Neural-network predictions for known or invented materials (not calculations).

Calculations on CaAg10In (space group No. 47) with ML-r2SCAN yield a maximum plasma frequency of 6.32 eV. With ML-r2SCAN, we obtain for TaMnP (space group No. 62) a maximum plasma frequency of 3.14 eV. With ML-r2SCAN, we obtain for Ba8RhPtAu2 (space group No. 10) a maximum plasma frequency of 2.08 eV. Calculations on Mn4CrZnN2 (space group No. 187) with ML-r2SCAN yield a maximum plasma frequency of 2.25 eV. Calculations on W2Rh9Cu (space group No. 123) with ML-r2SCAN yield a maximum plasma frequency of 5.47 eV. With ML-r2SCAN, we obtain for Ti2FePt2NiGe2 (space group No. 115) a maximum plasma frequency of 2.63 eV. Calculations on Rb3Zn4Ge4 (space group No. 71) with ML-r2SCAN yield a maximum plasma frequency of 3.56 eV. Calculations on W2Pd2Ca3 (space group No. 12) with ML-r2SCAN yield a maximum plasma frequency of 3.74 eV. Calculations on RaCaYO3 (space group No. 123) with ML-r2SCAN yield a maximum plasma frequency of 2.27 eV. With ML-r2SCAN+rVV10, we obtain for Zr2YSe6 (space group No. 12) a maximum plasma frequency of 2.42 eV. With ML-r2SCAN, we obtain for Sr5Co16Cu24Bi8Sb12 (space group No. 139) a maximum plasma frequency of 3.71 eV. With ML-r2SCAN, we obtain for Sr2IrAl3 (space group No. 69) a maximum plasma frequency of 4.35 eV.